Estimates, from a fitted model

# ML-estimated lattice parameter [Å]; ML-estimated Debye temperature Θ_D [K]
CuSe₃F [R3̄m, rhombohedral] | 8.2 191
Mg41Ta8 [R-3] | 9.3 315
KZn₄Ru₃O₁₂ [R3, rhombohedral] | 7.5 411
Ta₃Pd [Pm3̄n, cubic] | 5.16 269
Ce₂Cr₂S₇ [Fd3̄m, cubic] | 9.2 339
AgGa3S2O6F6 [P63mc] | 6.6 305
Fe0.25Mn0.25Rh0.23La0.02In0.17PSe3 [R-3] | 8.6 194
Cs₅V₅FeCl₅.₇Br₀.₃O₁₃ [P4/nmm, tetragonal] | 8.3 210
Hf₃Co₂₉B₁₀Au₄ [P4/nmm, tetragonal] | 10.7 397
TmLiGe [P4/nmm] | 5.73 335
B2PbO4 [Fd-3m] | 9.9 412
YbB₂Pd₃ [P6/mmm, hexagonal] | 5.64 287
KBeP [P4/nmm, tetragonal] | 4.02 441
NbSe₁.₇₅S₀.₂₅ [P6₃/mmc, hexagonal] | 3.59 227
NiTa₁.₂Nb₀.₈O₆ [P4₂/mnm, tetragonal] | 4.72 496
Ag(Cu₃S₄)₂ [R3̄, rhombohedral] | 7.6 272
Sr₃LiAsO₆ [R3̄c, rhombohedral] | 8.7 414
BiHOPb [P4/nmm, tetragonal] | 4.16 145
KBaFe₂F₇ [Fd3̄m, cubic] | 7.6 330
CsCdTe₆Au₃C₆ [P312, trigonal] | 7.9 145
SrFe0.92Mn0.08O3 [Pm-3m] | 3.91 508
Cu2GdPt [Fm-3m] | 5.88 217
La2Br3N [I41/a] | 7.9 196
NbN₀.₆O₀.₄ [Fm3̄m, cubic] | 4.64 421